Estimates, from a fitted model

# ML-estimated formation enthalpy [eV atom⁻¹]; ML-estimated bulk modulus B [GPa]; ML-estimated mean atomic volume [Å³/atom]; ML-estimated Debye characteristic temperature [kelvins]
Ni0.513Fe2.2158Sr0.2462O4 is -1.8 190 10.57 540
CeGeO4 is -2.8 170 12.67 440
EuBr3 is -2.0 24 30.1 150
Sc5Ge3 is -1.0 90 20.0 430
Br3N is 0.20 8.0 29.6 120
LaZr2F11 is -4.1 55 15.04 350
Fe5Si is -0.17 160 11.43 440
NaH2NO3 is -0.9 20 11.27 320
LiAgS is -0.78 54 17.51 270
I4/mmm CaO2 is -2.2 100 12.08 540
SeCr2O4 is -1.8 120 11.96 450
Co0.9Tb0.1S0.89 is -0.69 110 14.67 410
Er2Al3Rh is -0.78 100 19.07 320
ZrGa10Ag2S18 is -0.9 46 21.9 280
Ge2Rh is -0.41 150 15.90 340
TbBa2 is 0.03 14 50.3 120
MoC is -0.19 350 10.25 760
P2N is -0.04 46 14.97 430
Na3TiAsF12 is -2.9 26 13.75 300
S4Br2O15 is -0.76 14 15.18 220
KBCl4 is -1.6 10 26.4 180
R-3 Sr3Cu2 is -0.08 21 34.2 170
Na2O3 is -1.1 36 12.95 400
Ge5S2 is -0.19 39 21.5 270